ML estimates for materials that may not exist (not first-principles results):

cubic Pd3Sn(111) deposited on cubic SrN2O6(111); ML-r2SCAN+rVV10 with HSE06 band edges (remark: this method failed a lab check); electron barrier: 0.87 eV